Estimated by a model fitted to DFT

formula	method	work of separation [J/m²]
P213 OsSi(100) on F-43m InSb(100)	ML-r2SCAN+rVV10	2.51
orthorhombic Y$_{3}$Ge$_{5}$(011) on top of AlB2-type YSi$_{2}$(10$\bar{1}$0)	ML-r2SCAN+rVV10	1.79